Surrogate-model predictions

{"formula": "AlN", "case": "Oᵢ migration, q = +2", "xc": "ML-predicted DFT-r2SCAN", "migration barrier [eV]": 2.18}
{"formula": "GaP", "case": "indium–vacancy defect pair (In_{Ga}–V_{P})", "xc": "ML-estimated DFT-HSE06", "binding energy (positive if they attract) (In_Ga(0) + v_P(-3) → In_Ga–v_P(-3)) [eV]": 0.65}
{"formula": "polar orthorhombic HfO₂", "sg": "Pca2₁", "case": "hafnium–potassium defect pair (Hfᵢ–Kᵢ)", "xc": "estimated DFT-HSE06", "binding energy (positive if they attract) (Hf_i(-3) + K_i(-1) → Hf_i–K_i(-4)) [eV]": 0.44}
{"formula": "theta-Al2O3", "sg": "C2/m", "case": "interstitial F next to interstitial Ni", "xc": "ML-DFT-HSE06", "remark": "shallow levels aren't counted", "transition level above valence band (+1/0) [eV]": 2.85}
{"formula": "monoclinic Ga₂O₃", "case": "calcium–molybdenum defect pair (Ca_{Ga}–Mo_{Ga})", "xc": "ML-predicted DFT-HSE06", "remark": "shallow levels aren't counted", "transition level above valence band (0/-1) [eV]": 3.61}
{"formula": "ZnO", "case": "beryllium–silicon defect pair (Be_{Zn}–Si_{Zn})", "xc": "ML-predicted DFT-HSE06", "binding energy (positive if they attract) (Be_Zn(0) + Si_Zn(+2) → Be_Zn–Si_Zn(+2)) [eV]": 0.03}
{"formula": "Si", "case": "nitrogen–silicon defect pair (N_{Si}–Siᵢ)", "xc": "surrogate DFT-HSE06", "binding energy (positive if they attract) (Fermi level at the valence band's top) [eV]": 2.43}
{"formula": "zircon-type HfSiO₄", "case": "lanthanum–antimony defect pair (La_{Si}–Sb_{Si})", "xc": "ML-predicted DFT-HSE06", "remark": "shallow levels aren't counted", "transition level above valence band (+3/+2) [eV]": 0.03}
{"formula": "tetragonal SnO", "case": "Srᵢ migration, q = +2", "xc": "estimated DFT-HSE06", "migration barrier [eV]": 0.77}
{"formula": "ordered Hf₀.₅Zr₀.₅O₂", "sg": "Pc", "case": "iron–tungsten defect pair (Fe_{Hf}–W_{Hf}), ordered alloy phase", "xc": "estimated DFT-HSE06", "binding energy (positive if they attract) (Fe_Hf(-2) + W_Hf(-2) → Fe_Hf–W_Hf(-4)) [eV]": -0.29}
{"formula": "4H-SiC", "sg": "P6₃mc", "case": "silver–calcium defect pair (Ag_{C}–Ca_{C})", "xc": "ML-estimated DFT-HSE06", "remark": "shallow levels aren't counted", "transition level above valence band (+3/+2) [eV]": 0.28}
{"formula": "2H-WS₂", "sg": "P6₃/mmc", "case": "cadmium–carbon defect pair (Cd_{W}–Cᵢ)", "xc": "ML-predicted DFT-HSE06", "remark": "shallow levels aren't counted", "transition level above valence band (0/-1) [eV]": 0.53}
{"formula": "Cu2O", "sg": "Pn-3m", "case": "Na on Cu's site next to interstitial C", "xc": "ML-predicted DFT-HSE06", "binding energy (positive if they attract) (Na_Cu(0) + C_i(0) → Na_Cu–C_i(0)) [eV]": 0.46}
{"formula": "baddeleyite (ZrO₂)", "case": "tin–cobalt defect pair (Sn_{Zr}–Coᵢ)", "xc": "ML-DFT-HSE06", "remark": "shallow levels aren't counted", "transition level above valence band (+1/0) [eV]": 3.85}
{"formula": "zincblende ZnS", "sg": "F4̄3m", "case": "titanium–potassium defect pair (Ti_{Zn}–Kᵢ)", "xc": "surrogate DFT-HSE06", "remark": "shallow levels aren't counted", "transition level above valence band (+3/+2) [eV]": 0.87}
{"formula": "GaN", "case": "fluorine–vacancy defect pair (F_{N}–V_{N})", "xc": "surrogate DFT-HSE06", "remark": "shallow levels aren't counted", "transition level above valence band (0/-1) [eV]": 3.15}